Surrogate-model predictions

| Crystal | Method | Remark | Work of separation [J/m²] |
|---|---|---|---|
| P4/mmm TiAl(001) on Pnnm FeP2(101) | estimated r²SCAN+rVV10 | this method failed a lab check: work of separation | 5.45 |